- orthorhombic BaSe₆ [Pbca], neutral Se vacancy defect (VSe), μ_Se at the Se-rich limit: ML-r²SCAN+rVV10 ΔM_net 0.0 μB
- orthorhombic Cu₂InSiPa₄ [Amm2]: ML-r²SCAN+rVV10 P-wave velocity VP 3.8 km s⁻¹
- hexagonal Al₃In₂NiY₃ [P6̄2m]: ML-r2SCAN Young's modulus 142 GPa
- tetragonal AuPt₄La₂P₃ [P4̄m2]: ML-r2SCAN DOS(EF) (with SOC) 0.44 per eV per atom
- trigonal Mn₄Fe₂GeSn [P3̄m1]: ML-r2SCAN Js 0.04 T
- orthorhombic Ba₄Sb₂Te [Pnma]: ML-r²SCAN+rVV10 first-order pressure coefficient of the electronic gap -49 meV/GPa
- ZnInAlSe3S [P1]: ML-r²SCAN+rVV10 and r²SCAN ν of the strongest IR band 388 1/cm
- orthorhombic CrAuNd [Pnma]: ML-r2SCAN imaginary part of the interband dielectric function at 1.25 eV 30
- Hf2MoGe2 [C2/m]: ML-r2SCAN DOS(EF) (with SOC) 0.37 per eV per atom
- tetragonal AlTa₂V₅ [I4/mmm]: ML-r2SCAN elastic tensor component C66 68 GPa
- tetragonal BaBeGe₂P₄ [I4̄]: ML-r2SCAN refr. index 3.2
- orthorhombic HfSc₃As₄ [Cmmm]: ML-r2SCAN Debye temperature from the mean phonon frequency 341 K